Values estimated by a neural network for real and hypothetical materials (not first-principles results)

We ran ML-r²SCAN on Hf2AlPd3 (P4/mmm) and found that its reflectance (dip in reflectance) is 28.2 %.
When Al8Zn2S15 (C2/c) is calculated with ML-r²SCAN, the net moment is 0.000 μB/atom.
We ran ML-HSE on monoclinic InGaNd2O6 (P21/c, #14) (remark: 4f moments left out) and found that its net moment is 0.000 μB/atom.
We ran ML-r2SCAN+U on triclinic Al2Mn3UCl14 (P1, #1) and found that its distance to the next valence band of its spin is 0.099 eV.
When Sr3SiS (Imma) is calculated with ML-r2SCAN shifted to the HSE06 gap, the birefringence at 589 nm is 0.36.
When Si on Al's site in Al2Ge2O7 (C2/c) is calculated with ML-r2SCAN with HSE06 band edges (remark: further charges may be stable), the transition level below conduction band (+1/0) is 0.44 eV.
When Zr2CrCoIr2In2 (P-4m2) is calculated with ML-r²SCAN, the magnetisation is 0.147 T.
When Cu2HgSiS2Se2 (P31m) (at 300 K) is calculated with ML-r2SCAN+rVV10, the heat capacity weighted anharmonic linewidth percent of frequency is 4.63.
We ran ML-r2SCAN+rVV10 on rhombohedral In4HgP4S (R3m, #160) (calculated at 300 K) and found that its four phonon percent of heat carrying phonons scattering is 28.5.
When Fe5Ge6Te21Pt2 (P21/m) is calculated with ML-r²SCAN, the rms Fermi velocity is 2.46 ×10⁵ m/s.
When Cu3Au(111) bonded to Ca-terminated orthorhombic perovskite-type CaSnO3(010) is calculated with ML-r2SCAN+rVV10 (remark: this method failed a lab check), the work of adhesion (at most twice the metal's surface energy) is 0.92 J/m².
We ran ML-r²SCAN on monoclinic Zn5Sc6Ge (P2/m, #10) and found that its highest plasma frequency is 3.18 eV.
We ran ML-HSE on orthorhombic AgPb4Br5 (Cmmm, #65) and found that its estimated band gap with spin-orbit coupling is 1.17 eV.
We ran ML-r2SCAN+rVV10 on rhombohedral MoOIBr (R3m, #160) and found that its spin polarisation at Fermi level is 73 %.
When Sr on the Zn site in orthorhombic Al2ZnSrS5 (P212121, #19) (Δμ at the growth limit of lowest defect ΔHf) is calculated with ML-r2SCAN with HSE06 band edges (remark: further charges may be stable), the formation energy with Fermi level at valence band top (charge +2) is 0.95 eV.
When F substituting for O in orthorhombic hafnium dioxide (Pbca, #61) (Δμ at the growth limit of lowest defect ΔHf) is calculated with ML-r2SCAN with HSE06 band edges (remark: further charges may be stable), the formation energy with Fermi level at valence band top (charge -1) is 6.59 eV.